Si0.69Al0.31OxNy glass (N/(N+O) = 0.32) by ML-r2SCAN+rVV10 (remark: a learned potential made the glass) => E 141 GPa
W3Zn on amorphous Al2O3 by ML-r2SCAN meta-GGA (remark: a learned potential made the glass; this method failed a lab check) => metal gate effective work function 4.04 eV
B40Fe44Y16 glass by ML-r2SCAN meta-GGA (remark: a learned potential made the glass) => density (d) 5.89 g/cm³
Si0.6Zr0.24Bi0.16O1.92 glass by ML-r2SCAN+rVV10 (remark: a learned potential made the glass) => E 67 GPa
P21/c HfO2(10-1) on R-3m AgScO2(01-12) by ML-r2SCAN+rVV10 with HSE06 band edges => valence band lineup (HfO2 measured from AgScO2) -0.83 eV
In0.875Al0.125P/ZnS0.875Te0.125 heterojunction on GaAs(110) by ML-HSE06+SOC (remark: this method failed a lab check) => valence band lineup (In0.875Al0.125P measured from ZnS0.875Te0.125) 0.57 eV
1L Sb2Te3 supported on Ag(100) by ML-r2SCAN+rVV10 => ideal work of separation (unrelaxed) 0.85 J/m^2
P8H18I4Pu2 in P21 by ML-r2SCAN+rVV10 => hole mass 18.4 m₀
F-43m ZnS(110) on I-42d AgAlTe2(110) by ML-r2SCAN+rVV10 with HSE06 band edges => valence band lineup (ZnS measured from AgAlTe2) -1.25 eV
crystalline Ti3ZrN4 on an amorphous ZrO2 substrate, with 2 O/nm² at the interface by ML-r2SCAN meta-GGA (remark: a learned potential made the glass) => work of separation W_sep without relaxation 3.68 J/m^2
Al4C3(0001) on top of NaYS2(10-14) by ML-r2SCAN+rVV10 (remark: this method failed a lab check) => work per unit area to separate the interface into two free surfaces 0.72 J/m^2
1L SnO supported on NiSi2(111) by ML-r2SCAN+rVV10 => ideal work of separation (unrelaxed) 0.86 J/m^2
O31Tb2Th6Ti4Zn8 in P1, No. 1 by ML-HSEsol => enthalpy of formation -3.02 eV per atom
As2GeSr(110) surface in I-42d, No. 122 by ML-r2SCAN meta-GGA => r²SCAN adsorption energy of C 3.87 eV
Ba2Bi2O2Se3 in P-3, Sr on Bi's site, in the growth that favours it most by ML-r2SCAN with HSE06 band edges (remark: further charges may be stable) => midgap formation energy 0.39 eV
cubic ZnS(110)/bixbyite-type Pr2O3(110) heterojunction by ML-r2SCAN+rVV10 with HSE06 band edges (remark: 4f levels left out) => valence band lineup (ZnS measured from Pr2O3) 1.54 eV
bilayer NbCoTe4 by ML-r2SCAN+rVV10 (remark: this method failed a lab check) => energy per unit area required to separate the layers 0.365 J/m^2
GaP(110)/TlCl(100) heterojunction by ML-r2SCAN+rVV10 with HSE06 band edges => valence band lineup (GaP measured from TlCl) 0.15 eV
AgNbO3 in Fd-3m, No. 227 by ML-r2SCAN meta-GGA => bulk modulus B_0 168 GPa
AgAlTe4Zn2(010) surface in Pmn2_1, No. 31 by ML-r2SCAN+rVV10 => ionization potential 5.38 eV
Ni with K in solid solution (800 K) by ML-r2SCAN meta-GGA => Gibbs free energy of grain boundary segregation -1.98 eV
Bi3C2Zr3(110) surface in C2/m, No. 12 by ML-r2SCAN meta-GGA => work function Φ 3.97 eV
Si0.82Zn0.1Al0.08OxNy glass (N/(N+O) = 0.48) by ML-r2SCAN+rVV10 (remark: a learned potential made the glass) => E 153 GPa
Cl12Cr2IrNi in Pna2_1, No. 33 by ML-HSE06 hybrid DFT => estimated band gap E_g 1.35 eV